compound, space group, method, incompressibility [GPa]
Ca2La2Sn3Se13, P4/nmm, ML-r²SCAN, 50.9
trigonal Mg12Ba2Si7, P-3, ML-r²SCAN, 53